nickel(100)/ML phosphorene by ML-r2SCAN+rVV10 with HSE06 band edges (remark: this method failed a lab check) -> electron barrier 0.5 eV
monolayer ZrS2 on HfN(100) by ML-r2SCAN+rVV10 with HSE06 band edges (remark: this method failed a lab check) -> electron barrier 0.3 eV
indium(001)/ML WSSe (Se side down) by ML-r2SCAN+rVV10 with HSE06 band edges (remark: this method failed a lab check) -> electron barrier 0.8 eV
vanadium disulfide/ML molybdenum disulfide by ML-r2SCAN+rVV10 with HSE06 band edges (remark: this method failed a lab check) -> electron barrier 1.3 eV
nickel ditelluride/ML gallium telluride by ML-r2SCAN+rVV10 with HSE06 band edges (remark: this method failed a lab check) -> electron barrier 0.9 eV
iridium ditelluride/ML tungsten diselenide by ML-r2SCAN+rVV10 with HSE06 band edges (remark: this method failed a lab check) -> electron barrier 1.2 eV
niobium diselenide/ML WSi₂N₄ by ML-r2SCAN+rVV10 with HSE06 band edges (remark: this method failed a lab check) -> electron barrier 2.4 eV
monolayer phosphorene on Ni(111) by ML-r2SCAN+rVV10 with HSE06 band edges (remark: this method failed a lab check) -> electron barrier 0.6 eV
monolayer MoTe2 on NbS2 by ML-r2SCAN+rVV10 with HSE06 band edges (remark: this method failed a lab check) -> electron barrier 1.4 eV
monolayer PtTe2 on IrO2(110) by ML-r2SCAN+rVV10 with HSE06 band edges (remark: this method failed a lab check) -> electron barrier 0.8 eV
monolayer ZrNCl on Cd(0001) by ML-r2SCAN+rVV10 with HSE06 band edges (remark: this method failed a lab check) -> electron barrier 0.1 eV
scandium(0001)/ML bismuth oxyiodide by ML-r2SCAN+rVV10 with HSE06 band edges (remark: this method failed a lab check) -> electron barrier -0.8 eV
aluminum(111)/ML α-In₂Se₃ (tetrahedral indium down) by ML-r2SCAN+rVV10 with HSE06 band edges (remark: this method failed a lab check) -> electron barrier 0.2 eV
palladium(111)/ML zirconium triselenide by ML-r2SCAN+rVV10 with HSE06 band edges (remark: this method failed a lab check) -> electron barrier 0.4 eV
rhodium(100)/ML titanium trisulfide by ML-r2SCAN+rVV10 with HSE06 band edges (remark: this method failed a lab check) -> electron barrier 0.1 eV
antimony(01-12)/ML palladium diselenide by ML-r2SCAN+rVV10 with HSE06 band edges (remark: this method failed a lab check) -> electron barrier 0.7 eV
titanium diselenide/ML gallium selenide by ML-r2SCAN+rVV10 with HSE06 band edges (remark: this method failed a lab check) -> electron barrier 2.0 eV
niobium(100)/ML zirconium diselenide by ML-r2SCAN+rVV10 with HSE06 band edges (remark: this method failed a lab check) -> electron barrier 0.4 eV
niobium(110)/ML MoSSe (S side down) by ML-r2SCAN+rVV10 with HSE06 band edges (remark: this method failed a lab check) -> electron barrier 0.7 eV
monolayer ZrSe2 on Ti(0001) by ML-r2SCAN+rVV10 with HSE06 band edges (remark: this method failed a lab check) -> electron barrier 0.4 eV
zirconium nitride (100)/ML phosphorene by ML-r2SCAN+rVV10 with HSE06 band edges (remark: this method failed a lab check) -> electron barrier 0.1 eV
monolayer ZrS3 on Ir(100) by ML-r2SCAN+rVV10 with HSE06 band edges (remark: this method failed a lab check) -> electron barrier 0.3 eV
tantalum carbide (100)/ML MoSi₂N₄ by ML-r2SCAN+rVV10 with HSE06 band edges (remark: this method failed a lab check) -> electron barrier 0.0 eV
copper(111)/ML antimonene by ML-r2SCAN+rVV10 with HSE06 band edges (remark: this method failed a lab check) -> electron barrier 0.7 eV